Machine-learning estimates, not calculations

Crystal, Symmetry, System, Functional, Remark, Result
BN, F-43m, substitutional zinc on the boron site complexed with substitutional oxygen on the nitrogen site, ML-predicted HSE06, -, "binding energy (E_F at midgap, positive if bound) 1.86 eV"
β-N4Si3, P6_3/m, substitutional tin on the silicon site complexed with substitutional lanthanum on the silicon site, ML-estimated HSE06, -, "binding energy (La_Si′ + Sn_Si^× -> (La_Si–Sn_Si)′, positive if bound) -0.04 eV"
alpha-Al2O3, R-3c, substitutional zirconium on the aluminum site complexed with substitutional copper on the aluminum site, surrogate HSE06, -, "binding energy (Cu_Al′′ + Zr_Al^× -> (Cu_Al–Zr_Al)′′, positive if bound) 0.5 eV"
α-quartz O2Si, -, interstitial oxygen complexed with substitutional fluorine on the oxygen site, estimated HSE06, shallow levels aren't counted, (+1/0) level relative to the valence band maximum 1.49 eV
zinc blende AsGa, F-43m, interstitial fluorine complexed with interstitial carbon, ML-predicted HSE06, -, "binding energy (E_F at the CBM, positive if bound) 0.42 eV"
beta-Ga2O3, C2/m, substitutional molybdenum on the gallium site complexed with substitutional hafnium on the gallium site, surrogate HSE06, shallow levels aren't counted, (+2/+1) level relative to the valence band maximum 2.75 eV
cubic InP, F-43m, substitutional titanium on the indium site complexed with substitutional rhenium on the indium site, surrogate HSE06, -, "binding energy (E_F at midgap, positive if bound) -0.15 eV"
bixbyite O3Sc2, -, "Sn_i diffusion, +4 charge state", estimated HSE06, -, migration barrier 2.19 eV
bixbyite In2O3, -, interstitial oxygen complexed with interstitial sodium, surrogate HSE06, -, "binding energy (E_F at midgap, positive if bound) 0.28 eV"
HfO4Si, I4_1/amd, interstitial nickel complexed with substitutional yttrium on the silicon site, ML-HSE06, -, "binding energy (E_F at the CBM, positive if bound) -0.22 eV"
C, Fd-3m, substitutional silicon complexed with substitutional platinum, estimated HSE06, -, "binding energy (Pt_C^• + Si_C^× -> (Pt_C–Si_C)^•, positive if bound) -0.12 eV"
sphalerite TeZn, -, substitutional tungsten on the zinc site complexed with substitutional aluminum on the zinc site, estimated HSE06, shallow levels aren't counted, (+3/+2) level relative to the valence band maximum 0.23 eV
rhombohedral perovskite AlLaO3, -, substitutional tantalum on the lanthanum site complexed with substitutional iron on the lanthanum site, ML-HSE06, shallow levels aren't counted, (0/−1) level relative to the valence band maximum 4.52 eV
2H-MoS2, P6_3/mmc, substitutional potassium on the molybdenum site complexed with substitutional indium on the molybdenum site, ML-predicted HSE06, -, "binding energy (neutral pair from neutral constituents, positive if bound) 1.26 eV"
rutile GeO2, P42/mnm, "interstitial Na next to interstitial vanadium (V, which isn't a vacancy)", ML-HSE06, shallow levels aren't counted, (+4/+3) level relative to the valence band maximum 1.59 eV
HfO2, Pca2_1, interstitial vanadium complexed with substitutional nitrogen on the oxygen site, ML-predicted HSE06, shallow levels aren't counted, (0/−1) level relative to the valence band maximum 4.6 eV